Calculated results with some random noise added

According to approximate HSE06, a Si atom occupying a Hf lattice site complexed with a native O interstitial (Si(Hf)–O(i)) in Hf1 O2 in Pca2_1 has a pairing energy (neutral pair from neutral constituents, positive if bound) of 0.88 eV.